Machine-learning estimates for known or invented materials:

- AlCrCoRuO6 (R3c): ML-DFT (r2SCAN) isotope-pure κph at T = 300 K, averaged over directions (BTE, r2SCAN) 18 W/(m K)
- Na2AlIn3Sn4As2S2 (Fdd2, no. 43), at a temperature of 300 K: ML-DFT (r2SCAN) lattice contribution to thermal conductivity in the isotopically pure limit 1.1 W/(m K)
- perovskite yttrium orthoscandate: ML-DFT (r2SCAN) isotope-pure κph at T = 300 K, averaged over directions (BTE, r2SCAN) 4 W/(m K)
- Ca3Ti2O7 (Cmc21, no. 36): ML-DFT (r2SCAN) isotope-pure κph at T = 300 K, averaged over directions (BTE, r2SCAN) 3 W/(m K)